Values estimated by a neural network for real and hypothetical materials.

[ML-r2SCAN, quasi-harmonic to first order] Nb6Al3Si2Ir10 in Cm: mean linear thermal expansion at 300 K by r2SCAN = 6.6 10⁻⁶/K
[ML-r2SCAN meta-GGA] V2CS2 in R-3m, (0001) surface: work function = 5.66 eV
[ML-HSE06 with spin–orbit coupling] CdS/GaAs0.5Sb0.5 interface, (110) orientation, at the in-plane lattice constant of CdS (remark: this method failed a lab check): hole barrier from the first layer into the second = -1.79 eV
[ML-r2SCAN meta-GGA] HoGa2Ni3Ag3F18 in C2/c (remark: 4f levels left out): predicted band gap = 2.16 eV
[ML-r2SCAN+U] Sc3TlZn2P8O28 in C2/c: hole mass = 8.8 m_e
[ML-r2SCAN meta-GGA] Ti2Al14ZnCu7 in Fm-3m (remark: without LO-TO splitting): highest zone-center phonon frequency = 378 cm-1
[ML-r2SCAN meta-GGA] YGa3N4 in I-42m: bulk modulus = 164 GPa
[ML-r2SCAN meta-GGA] ordered Na0.5Li0.5PrNbAgO5 in P-1 (remark: without LO-TO splitting): highest zone-center phonon frequency = 792 cm-1
[ML-r2SCAN meta-GGA] Sr4Mg5Al2Pd7 in Imm2, (101) facet: work function = 2.85 eV
[ML-r2SCAN+rVV10] KUTiTe5 in Pmma, neutral missing tellurium atom, Te-rich chemical potentials: formation energy = 1.08 eV
[ML-r2SCAN+rVV10] non-crystalline Cr76Si24 (at.%, mass density 2.266 g cm⁻³) (remark: a learned potential made the glass): formation energy = 0.25 eV/atom
[ML-r2SCAN meta-GGA] Y2Tl3Si5 in Ibam, Tl and Si on each other's sites, charge: 0: energy to exchange two nearby atoms = 0.62 eV
[ML-r2SCAN meta-GGA] SbSi3 in P-4m2, (100) facet: work function = 4.75 eV
[an ML model of a dielectric-dependent hybrid with spin–orbit coupling] PbTi0.25Ge0.75O3/PbSn0.5Ti0.5O3 on La0.5Bi0.5AlO3(001) (remark: this method failed a lab check): hole barrier from the first layer into the second = -0.02 eV
[ML-r2SCAN meta-GGA] BaTiNbCrO10 in P-421m: shear modulus = 32.7 GPa
[ML-r2SCAN+rVV10] Ti3V3N in Fd-3m, (111) surface: surface energy = 2.50 J/m2
[ML-r2SCAN+rVV10 with HSE06 band edges] F-43m TiPtSn(110) on Pnma BaCO3(101): valence offset (film less substrate) = 3.81 eV
[ML-r2SCAN meta-GGA] La3Au2In4 in C2/m: plasma frequency = 2.66 eV
[an ML model of a dielectric-dependent hybrid with spin–orbit coupling] NaTaO3/SrHfO3 interface, (001) orientation, at the in-plane lattice constant of SrHfO3 (remark: this method failed a lab check): hole barrier from the first layer into the second = 0.53 eV
[ML-r2SCAN+rVV10 with HSE06 band edges] P63/mmc Cr2AlC(0001) on Fm-3m LiF(100), fit 2 (remark: this method failed a lab check): electron barrier = 5.05 eV
[ML-HSE06 hybrid DFT] Sr2SiO4 in Pnma, (110) surface, from the bulk band edges: ionization energy = 6.66 eV
[ML-r2SCAN+rVV10 with HSE06 band edges] Im-3m Mo (100)/P-3m1 CaI2 (0001) stack (remark: this method failed a lab check): electron barrier = 0.71 eV
[ML-r2SCAN+rVV10 with HSE06 band edges] CoSi2 (110)/monolayer WSe2 (remark: this method failed a lab check): electron barrier = 0.86 eV
[ML-HSE06 with spin–orbit coupling] In0.1875Ga0.8125P/Si0.5625Ge0.4375 interface, (001) orientation, at the in-plane lattice constant of GaAs (remark: this method failed a lab check): hole barrier from the first layer into the second = -0.48 eV
[ML-HSE06+D3] ZnBeTe2 in R3m: static dielectric constant = 8.8
[ML-HSE06 hybrid DFT] C10H16Sr2N2O2 in C2/c: predicted band gap = 5.03 eV
[ML-r2SCAN+rVV10] S5H6FN3O3 in P21/m: shear modulus = 8.7 GPa
[ML-HSE06 hybrid DFT] LaN2F10 in C2: predicted band gap = 3.06 eV
[ML-r2SCAN meta-GGA] Ca6PuTh2P4O22 in Cc: hole mass = 22.3 m_e
[ML-r2SCAN meta-GGA] glassy HfO2–Sc2O3–TeO2 (87.4 mol% HfO2, 9.3 mol% Sc2O3, 3.3 mol% TeO2) (remark: a learned potential made the glass): static dielectric constant = 19.4
[ML-r2SCAN+rVV10 with HSE06 band edges] Re (0001)/monolayer α-In2Se3 (tetrahedral In down) (remark: this method failed a lab check): electron barrier = 0.14 eV
[ML-r2SCAN on a learned potential's paths] ZrN in Cmmm, v_N migration, path: the easiest: migration barrier = 2.95 eV